1. Sc$_3$Bi$_8$Te$_4$Ir$_3$ (space group P2/m): ML-r2SCAN+rVV10 E$_{coh}$ (SOC) 3.68 eV atom⁻¹
2. Ti6C4In (space group Cmcm): ML-r2SCAN E$_{coh}$ (SOC) 6.33 eV atom⁻¹
3. Ta$_4$Pt$_2$B (space group Fddd): ML-r2SCAN E$_{coh}$ (SOC) 7.25 eV atom⁻¹
4. AuMnTe$_4$ (space group P2/m): ML-r2SCAN+rVV10 E$_{coh}$ (SOC) 2.91 eV atom⁻¹
5. GeB$_2$RuPt$_8$Au (space group P6/mmm): ML-r2SCAN E$_{coh}$ (SOC) 5.33 eV atom⁻¹
6. CaAu$_2$Sb$_2$ (space group P2$_1$/m): ML-r2SCAN E$_{coh}$ (SOC) 3.38 eV atom⁻¹
7. Li3SiTe3 (space group C2/m): ML-r2SCAN+rVV10 E$_{coh}$ (SOC) 3.08 eV atom⁻¹
8. HfGa$_2$Cu$_3$Ba$_3$ (space group Pm$\bar{3}$m): ML-r2SCAN E$_{coh}$ (SOC) 3.40 eV atom⁻¹
9. La$_6$Rh$_2$CoTe$_3$ (space group C2/m): ML-r2SCAN+rVV10 E$_{coh}$ (SOC) 5.14 eV atom⁻¹
10. PbSc2S4 (space group Pnma): ML-r2SCAN+rVV10 E$_{coh}$ (SOC) 5.01 eV atom⁻¹
11. niobium bismuth telluride (NbBiTe4) (space group C2/m, #12): ML-r2SCAN+rVV10 E$_{coh}$ (SOC) 3.21 eV atom⁻¹
12. BaGeAs$_2$ (space group I$\bar{4}$2d): ML-r2SCAN E$_{coh}$ (SOC) 3.64 eV atom⁻¹
13. Sr$_4$NiTe$_3$ (space group Cmmm): ML-r2SCAN+rVV10 E$_{coh}$ (SOC) 3.80 eV atom⁻¹
14. RhAu$_2$Zn$_8$ (space group C2/m): ML-r2SCAN E$_{coh}$ (SOC) 2.39 eV atom⁻¹
15. CaInIO$_6$ (space group P$\bar{3}$1c): ML-r2SCAN E$_{coh}$ (SOC) 4.02 eV atom⁻¹
16. CuV$_3$O$_4$ (space group Pm$\bar{3}$n): ML-r2SCAN E$_{coh}$ (SOC) 5.68 eV atom⁻¹